Machine-learning estimates, not calculations

Formula	Symmetry	Case	Theory	Remark	Result
monoclinic HfO2	P21/c	complex of one Ca atom in place of a host Hf atom and Se at a site normally held by O at nearest-neighbour separation	surrogate HSE06	-	fixed-charge binding energy for Ca_Hf(0) + Se_O(+2) → Ca_Hf–Se_O(+2) 2.88 eV
beta-Ga2O3	C2/m	Ni substituting for Ga next to a Cu atom at an interstitial site	estimated HSE06	-	pair binding energy (Ni_Ga(0) + Cu_i(+2) → Ni_Ga–Cu_i(+2)) 0.41 eV
diamond cubic Si	Fd3̄m, #227	arsenic substitutional complexed with vanadium at an interstitial site	estimated HSE06	shallow levels aren't counted	E_CBM - E(+/0) 0.32 eV
zinc-blende GaP	-	nearest-neighbor pair of chlorine on the phosphorus site and carbon substituting for gallium	ML-estimated HSE06	-	binding energy of the pair in charge state +3 -0.12 eV
SiC	-	+2 state of Ba interstitial, 3C	estimated r2SCAN	-	activation energy for migration 2.35 eV
anatase (TiO2)	-	first-neighbour pair formed by the Ni_Ti substitutional defect and the Ta_Ti substitutional defect	surrogate HSE06	-	charge-conserving binding energy for Ni_Ti(-2) + Ta_Ti(+1) → Ni_Ti–Ta_Ti(-1) 0.2 eV
h-boron nitride	-	Mo atom occupying a B lattice site next to interstitial vanadium	ML-estimated HSE06 hybrid DFT	-	binding energy (positive if they attract) (Mo_B(-1) + vanadium_i(0) → Mo_B–vanadium_i(-1)) 2.61 eV
α-Al2O3	-	Li on Al's site next to N on O's site	ML-predicted HSE06	-	energy gain upon Li_Al(-1) + N_O(0) → Li_Al–N_O(-1) 1.23 eV
InGaZnO4	P2/m	Ta_Zn substitution next to a V_In vacancy, an ordered alloy	ML-estimated HSE06	shallow levels aren't counted	transition level for +1/0 relative to the VBM 0.84 eV
GaN	P63mc	interstitial Co [+3], wurtzite	ML-predicted HSE06	-	migration enthalpy 1.87 eV
bulk 2H-MoS2	-	Cl at a site normally held by S and a single F atom replacing S side by side	ML-HSE06	shallow levels aren't counted	transition level above valence band (0/-1) 1.39 eV
HfZrO4	Pc	Be_Hf-Re_Hf complex, an ordered alloy	ML-predicted HSE06	-	binding energy of the +2 complex 0.95 eV
bixbyite In2O3	-	F_O substitutional defect as a nearest neighbour of the Ag-on-In substitution	surrogate HSE06	-	E_B (neutral) 2.33 eV
2H-AlN	-	Lu_Al-Nb_Al complex	ML-HSE06	-	energy lowering upon pairing, Lu_Al(0) + Nb_Al(0) → Lu_Al–Nb_Al(0) 0.33 eV
cubic diamond (C)	-	nearest-neighbour pair of I substituting for C and H at an interstitial site	estimated HSE06	-	complex binding energy for total charge -1 1.63 eV
zinc-blende ZnSe	F-43m	Ga on Zn's site next to P on Se's site	estimated HSE06	-	fixed-charge binding energy (q = 0) 0.85 eV
bixbyite Sc2O3	-	B_Sc–V_Sc pair in charge state -3	estimated r2SCAN	-	rate-limiting migration barrier 2.26 eV
monoclinic ZrO2	P21/c	single O interstitial and one Sc atom in place of a host Zr atom on neighbouring sites	estimated HSE06	-	reaction energy gain for Sc_Zr(-1) + O_i(0) → Sc_Zr–O_i(-1) 0.18 eV
sinoite (Si2N2O)	-	Li_Si-V_O complex	ML-HSE06	shallow levels aren't counted	transition level above valence band (-1/-2) 3.35 eV
B4 ZnO	-	nearest-neighbour configuration of the Y_Zn substitutional defect and Al occupying one Zn site	ML-predicted HSE06	-	binding energy of the neutral pair -0.42 eV
tetragonal SrTiO3	-	extra, interstitial Li atom beside a Na atom occupying a Ti site	surrogate HSE06	-	binding energy of the pair in charge state 0 0.22 eV
HfSiO4	I41/amd	silver replacing a silicon atom next to tantalum on the hafnium site	ML-estimated HSE06	shallow levels aren't counted	-3/-4 level relative to the VBM 6.74 eV